# A fitted model's guesses

| Crystal | Theory | Remark | Separation work [J/m^2] |
|---|---|---|---|
| Ni(001) on SrVO3(110) (cubic perovskite structure) | ML-r²SCAN+rVV10 | this method failed a lab check | 1.77 |